Read every value below as a machine-learned estimate of what the stated method would give, not as a calculation or measurement. Some random noise has been added.

The value we adopt for the ML-predicted r2SCAN interface segregation energy (lowest-energy interface site minus semiconductor bulk site) of the Ga-on-Ge substitution at the interface that Ge (001) forms with Er₅Si₃ (remark: an idealized interface) is about -0.8 eV.
System: the Pt_i defect trapped by the Te3V complex in diamond-cubic Ge (Fd-3m); functional: ML-predicted HSE06; interstitial trapping energy (energy before capture minus energy after, neutral charge states throughout): about 1.55 eV.
For a nearest-neighbor Nb_In–S_O pair in bixbyite In2O3 (Ia-3), the association energy (neutral pair from neutral constituents, isolated defects minus complex) expected from ML-predicted HSE06 is -0.5 eV.
Result for Pd on Al's site next to vanadium on La's site in rhombohedral LaAlO3 (R-3c), ML-predicted HSE06 level, pair binding energy (positive means attraction) for neutral pair from neutral constituents: about 1.4 eV.
The ML-predicted r2SCAN prediction for the impurity-modified work of separation of the Y (0001)-on-YF₃ (010) (β-YF3 type) interface carrying a sheet density of 6.3e14 B atoms per cm² (remark: not checked against measurements) is 1.0 J m-2.
Going by ML-predicted HSE06, the association energy (neutral defects, > 0 is attractive) for Zr on Si's site next to interstitial O in zinc-blende SiGe (F-43m, an ordered alloy) should be about 1.4 eV.
Within ML-predicted r2SCAN, the segregation energy (final minus initial energy as the dopant leaves the semiconductor interior for the best interface site) for Sb occupying one Si site in the interfacial region of VNi₃/Si (110) (remark: an idealized interface) comes to about -1.29 eV.
Density functional theory with ML-predicted HSE06 puts the binding energy E_b (energy cost of separating the pair) for neutral pair from neutral constituents for Pt on Zn's site next to interstitial B in ZnTe (F-43m) at about 2.1 eV.
For the defect in diamond cubic Si (Fd-3m) made by adding an interstitial Ta atom to a vacancy whose nearest neighbours include one As (remark: all defects neutral), the binding energy of the added interstitial at the ML-predicted HSE06 level of theory is 3.1 eV.
In the ML-predicted HSE06 description of Ti on Ga's site next to Y on Ga's site in zinc-blende GaSb (F-43m), the E_b (positive = bound) for neutral defects is 0.54 eV.
